According to an ML model of a learned potential, melt-quenched amorphous aluminum gallium oxynitride (Al0.58Ga0.42O1.306N0.129) has a density of 3.56 g/cm³.

According to ML-r²SCAN, Ca2Ge3Pd4Sb [P-4m2] has a formation energy of -0.69 eV/atom.

At the ML-r2SCAN+rVV10 level, Hf3O7 [Immm] shows a hole mass of 1.68 m_e.

According to ML-r2SCAN+rVV10, Al2Si2O7 [Aea2] (temperature: 300) has a mean lattice thermal conductivity with one isotope of each element at 300 K by the Boltzmann equation in r2SCAN of 13.3 W/(m K).

According to ML-r²SCAN, the (101) surface of Ti10Mo6Ir2Rh3W4 [P4mm] has a surface energy of 2.89 J/m2.

According to ML-r²SCAN, the RhGa/Si(001) interface, with Te segregated at the interface has an interface energy of 0.65 J/m².

At the ML-r²SCAN level, Y6Ni5Ir [Immm] shows a plasma frequency of 4.98 eV.

According to ML-r²SCAN, BBeO5ScSr [Cm] has an electronic permittivity by r2SCAN of 3.46.

At the ML-r2SCAN+rVV10 level, the (10-1) surface of Y3MgONSe3 [P21/m] shows a surface energy of 0.84 J/m2.

According to ML-r2SCAN+rVV10, Tl5InI6 (thallium indium iodide) [C2/m] has a formation energy of -0.66 eV/atom.

According to ML-r²SCAN, melt-quenched amorphous Si0.55Ni0.45 (remark: a learned potential made the glass; the modulus is about 15% above a fully relaxed glass's) has a Young's modulus of 142 GPa.

At the ML-r²SCAN level, the Hf-Co compound Hf6Co23 [Fm-3m] shows a bulk modulus of 186 GPa.

At the ML-r2SCAN+rVV10 level, a dilute Ni solute in Ir [C2/m] shows a heat of solution from its element of 0.32 eV.

According to ML-r2SCAN+rVV10, Ti-terminated Ti2AlC(0001) (211 MAX structure) covered by Ru(0001) (remark: this method failed a lab check) has a work of separation of 5.87 J/m².

At the ML-r²SCAN level, Nb3Co6Ge2 [Im-3m] shows a plasma frequency of 1.97 eV.

According to ML-r²SCAN, the HfMgO12Si3Sr3(111) surface [Ia-3] (from the bulk band edges) has an ionization potential of 6.25 eV.

At the ML-r²SCAN level, crystalline MoAlC2 on HfO2 (remark: a learned potential made the glass; this method failed a lab check) shows an effective work function of 3.87 eV.

At the ML model of the study of adsorption in HSE06+D4 (starting from r2SCAN's structures) level, the (112) surface of Y5Zr3Nb2N10 (yttrium zirconium niobium nitride) [P4/mmm] shows an adsorption energy of OH by HSE06+D4 of -2.12 eV.

According to ML-r²SCAN, melt-quenched amorphous Si0.42As0.39Ge0.19 (remark: a learned potential made the glass) has a static dielectric constant of 15.7.

At the ML-r²SCAN level, a dilute Ag solute in Sc [P63/mmc] shows a heat of solution from its element of -0.12 eV.

At the ML-r²SCAN level, Ge10O48OsSi5Zn16 [P-3] shows a predicted band gap of 0.79 eV.

At the ML-r2SCAN, averaged at 300 K, over all directions level, Tb3CuSnS7 (terbium copper tin sulfide) [P6_3] shows a mean hole mass of 1.28 mₑ.

At the ML-r2SCAN with HSE06 band edges level, a radium-on-sodium antisite defect in NaO9P3Ra [P2_12_12_1] (at the chemical potential limit most favorable to the defect) (remark: further charges may be stable) shows a formation energy with Fermi level in mid gap of 0.76 eV.

At the ML-r²SCAN level, HfPt5As (hafnium platinum arsenide) [P4/mmm] shows a predicted band gap of 0.00 eV.

According to ML-r²SCAN, Ni3Ir on HfO2, with 7 interfacial O atoms per nm² (remark: a learned potential made the glass) has a unrelaxed work of separation of 2.43 J/m².

At the ML-r2SCAN+rVV10 level, orthorhombic ZnSb(010)/zinc-blende AlSb(110) (remark: this method failed a lab check) shows a work of separation of 0.89 J/m².

According to ML-r²SCAN, the (100) surface of BaZn2AlGe [I4mm] has a work function of 3.45 eV.

At the ML-r²SCAN level, melt-quenched amorphous Te0.51S0.36As0.13 (remark: a learned potential made the glass) shows a static dielectric constant of 22.9.

At the ML-r2SCAN+rVV10 level, the (001) surface of Mn2HfSe6 [C2/m] shows a work function of 5.63 eV.

At the ML-r2SCAN+rVV10 level, the BBe4PS4(010) surface [Pmn2_1] shows a surface energy of 0.76 J/m2.

At the ML-r2SCAN+rVV10 level, BeInAsTe [R3m] shows a shear modulus of 32.2 GPa.

At the ML-r2SCAN+U level, TlBa8Cr7F40 (thallium barium chromium fluoride) [P1] (at T = 300 K) shows an isotopically pure lattice thermal conductivity of 0.93 W/(m K).